Learned estimates of DFT results for real and hypothetical materials (not simulated directly)

## tetragonal KPaO2S (space group P4mm, no. 99)
ML-DFT-r2SCAN results
hole effective mass mh* in the (001) plane: 1.18 m0

## trigonal FrRbNaSb (space group P-3m1, no. 164)
ML-r²SCAN+rVV10 results
hole effective mass mh* in the (001) plane: 2.59 m0

## Sr3Sc2CrO9 (space group P-3m1)
ML-r²SCAN+U results
hole effective mass mh* in the (001) plane: 1.75 m0

## tetragonal Ba2CuUO6 (space group I4/m, no. 87)
ML-r²SCAN+U results
hole effective mass mh* in the (001) plane: 2.04 m0

## tetragonal Ag2UF8 (space group I4/mmm, no. 139)
ML-DFT-r2SCAN results
hole effective mass mh* in the (001) plane: 6.6 m0

## tetragonal SrMg30ZnO32 (space group P4/mmm, no. 123)
ML-DFT-r2SCAN results
hole effective mass mh* in the (001) plane: 4.9 m0

## CaSr2AlO4F (space group I4/mcm)
ML-DFT-r2SCAN results
hole effective mass mh* in the (001) plane: 2.30 m0

## trigonal BaNbSbO6 (space group P-31c, no. 163)
ML-DFT-r2SCAN results
hole effective mass mh* in the (001) plane: 2.81 m0

## trigonal RbAgGa2Br8 (space group P-3, no. 147)
ML-r²SCAN+rVV10 results
hole effective mass mh* in the (001) plane: 3.6 m0

## K2Ba6Mn2Ru2O17 (space group P63/mmc)
ML-r²SCAN+U results
hole effective mass mh* in the (001) plane: 12.5 m0

## tetragonal KSr4Bi3O (space group I4/mcm, no. 140)
ML-r²SCAN+rVV10 results
hole effective mass mh* in the (001) plane: 1.06 m0

## rhombohedral Rb3Y3HfSe8 (space group R-3m, no. 166)
ML-r²SCAN+rVV10 results
hole effective mass mh* in the (001) plane: 0.43 m0

## tetragonal CuNa4AlSe8 (space group P-42m, no. 111)
ML-r²SCAN+rVV10 results
hole effective mass mh* in the (001) plane: 2.12 m0

## tetragonal Ca3BiNbO7 (space group I4mm, no. 107)
ML-r²SCAN+U results
hole effective mass mh* in the (001) plane: 0.50 m0

## trigonal KBiMgI6 (space group P312, no. 149)
ML-r²SCAN+rVV10 results
hole effective mass mh* in the (001) plane: 4.3 m0

## tetragonal CaAg2O4 (space group I4_1/a, no. 88)
ML-DFT-r2SCAN results
hole effective mass mh* in the (001) plane: 5.1 m0

## TbAgS2 (space group I41/amd)
ML-DFT-r2SCAN results
hole effective mass mh* in the (001) plane: 0.39 m0

## Tl2Cr2I4O13 (space group I-42m)
ML-DFT-r2SCAN results
hole effective mass mh* in the (001) plane: 8.3 m0

## Be4PTe2I (space group I-42m)
ML-r²SCAN+rVV10 results
hole effective mass mh* in the (001) plane: 0.38 m0

## rhombohedral LiGaF6 (space group R-3, no. 148)
ML-DFT-r2SCAN results
hole effective mass mh* in the (001) plane: 12.5 m0

## tetragonal Fr3Cd2Cl7 (space group I4/mmm, no. 139)
ML-r²SCAN+rVV10 results
hole effective mass mh* in the (001) plane: 1.40 m0

## tetragonal Sr4Al6CrO16 (space group I-4m2, no. 119)
ML-DFT-r2SCAN results
hole effective mass mh* in the (001) plane: 3.2 m0

## rhombohedral BaSrPI (space group R3m, no. 160)
ML-r²SCAN+rVV10 results
hole effective mass mh* in the (001) plane: 4.6 m0

## tetragonal Na4HfSe4 (space group P4_2/nmc, no. 137)
ML-r²SCAN+rVV10 results
hole effective mass mh* in the (001) plane: 2.64 m0

## AcPCr2O6 (space group R3)
ML-r²SCAN+U results
hole effective mass mh* in the (001) plane: 9.5 m0

## rhombohedral BaSi(PO4)2 (space group R-3, no. 148)
ML-r²SCAN+U results
hole effective mass mh* in the (001) plane: 2.72 m0

## trigonal K3Ag2F9 (space group P-3m1, no. 164)
ML-DFT-r2SCAN results
hole effective mass mh* in the (001) plane: 2.53 m0

## tetragonal Ag2MgGeTe4 (space group I-42m, no. 121)
ML-r²SCAN+rVV10 results
hole effective mass mh* in the (001) plane: 0.55 m0

## rhombohedral sodium niobium oxide (space group R3c, no. 161)
ML-DFT-r2SCAN results
hole effective mass mh* in the (001) plane: 2.88 m0

## Sr2Ag2PoSF2 (space group P4mm)
ML-DFT-r2SCAN results
hole effective mass mh* in the (001) plane: 0.44 m0

## trigonal ZnSnWO6 (space group P-31c, no. 163)
ML-DFT-r2SCAN results
hole effective mass mh* in the (001) plane: 5.4 m0

## tetragonal Ba2AgSbO6 (space group I4/m, no. 87)
ML-DFT-r2SCAN results
hole effective mass mh* in the (001) plane: 2.80 m0